RhSiCuZn (space group Fm-3m, No. 225) by ML-r2SCAN meta-GGA → reflectance (633 nm) 50 %
Co2PdS4 (space group C2/m, No. 12) by ML-r2SCAN meta-GGA → reflectance (633 nm) 50 %